Estimated by a model fitted to DFT

Crystal	Theory	Remark	Result
Pm-3m TmAu(100) on Cmcm CaSO4(010)	ML-r2SCAN+rVV10	this method failed a lab check: work of separation	work of interfacial separation 0.92 J/m²
film of HoTl (110) on IrSi (101)	ML-r2SCAN+rVV10	-	work of interfacial separation 2.77 J/m²
film of Na (111) on NbO (100)	ML-r2SCAN+rVV10	-	work of interfacial separation 1.23 J/m²
film of cubic CdSe (110) on BeS (110)	ML-r2SCAN+rVV10	-	work of interfacial separation 0.25 J/m²
Im-3m W(110) on Fm-3m Yb(111)	ML-r2SCAN+rVV10	-	work of interfacial separation 2.87 J/m²
film of Ti2C (100) on ErSb (100)	ML-r2SCAN+rVV10	-	work of interfacial separation 2.28 J/m²
film of NbSb2 (20-1) on Sr3As4 (010)	ML-r2SCAN+rVV10	this method failed a lab check: work of separation	work of interfacial separation 0.88 J/m²
I-42m Cu2ZnGeS4(110) on Fm-3m PbSe(100)	ML-r2SCAN+rVV10	-	work of interfacial separation 0.39 J/m²
film of VNi3 (101) on BaAu2P4 (001)	ML-r2SCAN+rVV10	this method failed a lab check: work of separation	work of interfacial separation 3.88 J/m²
GeO2 (101) (rutile structure) covered by Os (0001)	ML-r2SCAN+rVV10	this method failed a lab check: a work of adhesion's change between two substrates	work of separation (WoS) 1.91 J/m²
P6/mmm NbAu2(11-20) on P-6m2 TaN(10-11)	ML-r2SCAN+rVV10	-	work of interfacial separation 4.31 J/m²
film of Pt (100) on OsP2 (101)	ML-r2SCAN+rVV10	this method failed a lab check: work of separation	work of interfacial separation 3.73 J/m²
film of trigonal GeO2 (10-10) on ZnF2 (101)	ML-r2SCAN+rVV10	-	work of interfacial separation 2.21 J/m²
R-3m LiPb(10-11) on F-43m LiZnN(100)	ML-r2SCAN+rVV10	this method failed a lab check: work of separation	work of interfacial separation 1.5 J/m²
Fm-3m Th(111) on P-3m1 MgO2H2(0001)	ML-r2SCAN+rVV10	this method failed a lab check: work of separation	work of interfacial separation 0.53 J/m²
film of Nb3Pt (110) on HfB2 (10-11)	ML-r2SCAN+rVV10	-	work of interfacial separation 4.51 J/m²
Rh(001) on Zr-ended ZrB2(0001) (aluminium diboride structure)	ML-r2SCAN+rVV10	this method has passed no lab check, and failed one on pairs that react	work of separation (WoS) 6.3 J/m²
KMgF3 (110) (cubic perovskite structure) covered by Pb (111)	ML-r2SCAN+rVV10	this method failed a lab check: a work of adhesion's change between two substrates	work of separation (WoS) 0.32 J/m²
Fm-3m Ag(110) on Pm-3m LiTl(110)	ML-r2SCAN+rVV10	-	work of interfacial separation 1.65 J/m²
P6/mmm ZrB2(0001) on Pm-3m Sr3SnO(100)	ML-r2SCAN+rVV10	-	work of interfacial separation 2.27 J/m²
Fd-3m TiW(110) [bcc (110)] on P21/c As2Se3(010)	ML-r2SCAN+rVV10	this method failed a lab check: work of separation	work of interfacial separation 2.66 J/m²
WSi2 (101) (molybdenum disilicide structure) covered by Au (001)	ML-r2SCAN+rVV10	this method has passed no lab check, and failed one on pairs that react	work of separation (WoS) 2.83 J/m²
P63/mmc La(0001) on Cmcm CrB(111)	ML-r2SCAN+rVV10	-	work of interfacial separation 3.14 J/m²
film of PtCoO2 (11-20) on InPS4 (100)	ML-r2SCAN+rVV10	this method failed a lab check: work of separation	work of interfacial separation 0.86 J/m²